Approximate values from a learned model for real and hypothetical materials (not simulated directly)

Formula  Space group  Method  Static dielectric constant ε0
Si3Pb2S5O5  #15  ML-r2SCAN and r2SCAN+rVV10  14.7